fcc titanium, dilute Bi dopant
functional: ML-r2SCAN
heat of solution from its element: -0.53 eV

Ag (elemental silver), dilute Ba dopant
functional: ML-r2SCAN
heat of solution from its element: 1.05 eV

P (phosphorus) in P63/mmc, hexagonal, dilute In dopant
functional: ML-r²SCAN+rVV10
heat of solution from its element: 0.98 eV

Sc in P63/mmc, dilute P solute
functional: ML-r2SCAN
heat of solution from its element: -2.30 eV

Ir (iridium) in Fm-3m, cubic, dilute Ca dopant
functional: ML-r2SCAN
heat of solution from its element: 0.84 eV

C (carbon) in P63/mmc, hexagonal, dilute Zn dopant
functional: ML-r²SCAN+rVV10
heat of solution from its element: 6.96 eV

Mo (molybdenum), dilute Ti dopant
functional: ML-r2SCAN
heat of solution from its element: -0.98 eV

Al in Fm-3m, dilute Ru solute
functional: ML-r2SCAN
heat of solution from its element: -1.84 eV

Pt (platinum), dilute Si dopant
functional: ML-r2SCAN
heat of solution from its element: -1.40 eV

Co in Fm-3m, dilute Bi solute
functional: ML-r2SCAN
heat of solution from its element: 2.52 eV

face-centered tetragonal indium, dilute Si dopant
functional: ML-r2SCAN
heat of solution from its element: 1.24 eV

bcc copper, dilute Mn dopant
functional: ML-r2SCAN
heat of solution from its element: 0.15 eV